Estimated by a model fitted to DFT

* film of Pd(100) (Fm-3m) on ZnIn2Se4(100) (I-4): ML-predicted r²SCAN+rVV10 (remark: this method failed a lab check: work of separation) separation work 2.02 J/m2
* I-42m Cu2CdGeSe4(103) on Pnma K2SO4(100): ML-predicted r²SCAN+rVV10 separation work 0.33 J/m2
* Ibam Ti6Ge5(010) on Fm-3m KCl(110): ML-predicted r²SCAN+rVV10 (remark: this method failed a lab check: work of separation) separation work 0.59 J/m2
* film of Tl(10-11) (P63/mmc) on MgI2(0001) (P-3m1): ML-predicted r²SCAN+rVV10 (remark: this method failed a lab check: work of separation) separation work 0.26 J/m2
* P-3m1 Ag2F(01-11) on F-43m YPtSb(110): ML-predicted r²SCAN+rVV10 (remark: this method failed a lab check: work of separation) separation work 2.49 J/m2
* Im-3m W(110) on R-3 YI3(0001): ML-predicted r²SCAN+rVV10 (remark: this method failed a lab check: work of separation) separation work 0.32 J/m2
* Pnma SnSe(100) on R-3c FeBO3(0001): ML-predicted r²SCAN+rVV10 separation work 0.72 J/m2
* Pbam Ru5Si3(010) on Fm-3m Co2FeAl(111): ML-predicted r²SCAN+rVV10 separation work 4.27 J/m2
* film of Cu2SnTe3(121) (Imm2) on Tc(10-11) (P63/mmc): ML-predicted r²SCAN+rVV10 separation work 2.66 J/m2
* film of Au(111) (Fm-3m) on Ni2Ge(101) (Pnma): ML-predicted r²SCAN+rVV10 separation work 2.39 J/m2
* film of ScPt(110) (Pm-3m) on Dy(0001) (P63/mmc): ML-predicted r²SCAN+rVV10 separation work 2.62 J/m2
* film of V8N(110) (P42/mnm) on Ba2ZnN2(001) (I4/mmm): ML-predicted r²SCAN+rVV10 (remark: this method failed a lab check: work of separation) separation work 2.18 J/m2
* film of Bi(0001) (R-3m) on ZnF2(100) (P42/mnm): ML-predicted r²SCAN+rVV10 (remark: this method failed a lab check: work of separation) separation work 0.32 J/m2
* film of K(100) (Im-3m) on CaAg(001) (Cmcm): ML-predicted r²SCAN+rVV10 separation work 0.59 J/m2
* film of Ti3O(10-10) (P-31c) on Ti3SiC2(0001) (P63/mmc): ML-predicted r²SCAN+rVV10 separation work 3.85 J/m2
* film of VB(010) (Cmcm) on Ba2Nb5O9(001) (P4/mmm): ML-predicted r²SCAN+rVV10 separation work 4.64 J/m2
* film of Ge2Sb2Te5(0001) (P-3m1) on ZnS(111)B (F-43m): ML-predicted r²SCAN+rVV10 separation work 0.38 J/m2
* Pm-3m LiTl(110) on P6/mmm VB2(10-11): ML-predicted r²SCAN+rVV10 separation work 1.79 J/m2
* P63/mmc Mg(10-11) on Pnma NiSi(111): ML-predicted r²SCAN+rVV10 separation work 2.95 J/m2
* C2/m Ga4GeO8(001) on Fdd2 PdF4(110): ML-predicted r²SCAN+rVV10 separation work 0.93 J/m2
* Re(0001) bonded to 4H-structured SiC(11−20): ML-predicted r²SCAN+rVV10 (remark: this method failed its lab check) ideal work of separation (W_sep) 4.03 J/m2
* film of Ti2AlN(0001) (P63/mmc) on MgGeP2(100) (I-42d): ML-predicted r²SCAN+rVV10 (remark: this method failed a lab check: work of separation) separation work 3.29 J/m2
* film of HfRu(110) (Pm-3m) on Pd2Si(0001) (P-62m): ML-predicted r²SCAN+rVV10 separation work 3.76 J/m2
* film of Mo3Te4(11-20) (R-3) on Sn(101) (I41/amd): ML-predicted r²SCAN+rVV10 separation work 0.66 J/m2